These calculated values have been blurred a little, so none is exact

According to approximate DFT-HSE06, zirconium incorporated on the hafnium sublattice paired with tantalum incorporated on the hafnium sublattice in ferroelectric orthorhombic hafnium oxide has an E$_b$ for (Ta$_\text{Hf}$–Zr$_\text{Hf}$)′ formed from Ta$_\text{Hf}$′ + Zr$_\text{Hf}^{×}$ (> 0 is attractive) of 0.12 eV.
At the approximate DFT-HSE06 level, magnesium incorporated on the hafnium sublattice paired with carbon incorporated on the oxygen sublattice in HZO (HfZrO$_4$) (Pc) (alloy with ordered site occupancy) (remark: the host may rearrange around Mg_Hf(0)) shows an E$_b$ for neutral pair from neutral constituents (> 0 is attractive) of 4.86 eV.
According to approximate DFT-HSE06, F on O's site next to Li on Ga's site in beta-Ga2O3 (C2/m) has a (2+/+) CTL above the VBM of 0.16 eV.
According to approximate DFT-HSE06, Cd on Ga's site next to P on N's site in wurtzite GaN (P63mc) (remark: Cd_Ga–P_N(+5) can rearrange into a lower defect; Cd_Ga–P_N(+5) may not be converged; Cd_Ga–P_N(+4) can rearrange into a lower defect; Cd_Ga–P_N(+4) may not be converged; Cd_Ga–P_N can rearrange into a lower defect) has a (5+/4+) CTL below the CBM of 2.73 eV.
At the approximate DFT-HSE06 level, fluorine incorporated on the oxygen sublattice paired with carbon incorporated on the aluminum sublattice in alpha-alumina (remark: C_Al–F_O can rearrange into a lower defect) shows an E$_b$ for (C$_\text{Al}$–F$_\text{O}$)$^{×}$ formed from C$_\text{Al}$′ + F$_\text{O}^{•}$ (> 0 is attractive) of 0.84 eV.
According to approximate DFT-r2SCAN, diffusion of interstitial titanium in 4H-silicon carbide (P6$_3$mc) (q=+2, unpaired electrons: 2) has a barrier to migration along the (0 0 1) plane of 3.31 eV.
According to approximate DFT-HSE06, a substitutional tin impurity paired with a substitutional gold impurity in diamond cubic silicon (Fd$\bar{3}$m) has a (0/-) CTL above the VBM of 0.79 eV.
According to approximate DFT-r2SCAN, diffusion of interstitial copper in monoclinic zirconia (P2$_1$/c) (q=+2, unpaired electrons: 1) has a 3D migration barrier of 3.29 eV.
According to approximate DFT-HSE06, N on C's site next to N on C's site in C (Fd-3m) has an E$_b$ for (N$_\text{C}$–N$_\text{C}$)$^{×}$ formed from N$_\text{C}^{×}$ + N$_\text{C}^{×}$ (> 0 is attractive) of 4.45 eV.